Values estimated by a neural network for possibly hypothetical materials (not first-principles results).

ML-RPBE run on KY2Bi20Pd12O24Se10 in P4mm, no. 99, (001) face finished: ΔE_CO* (RPBE) = -0.3 eV
ML-DFT-r2SCAN run on intermetallic Ta11In4Pd8Au2 in Cmmm, no. 65, (111) face finished: NH3 adsorption energy using the regularized-restored SCAN (r²SCAN) functional = -1.3 eV